Inset: F₂; ML-estimated elastic constant c33 = 26.2 gigapascals.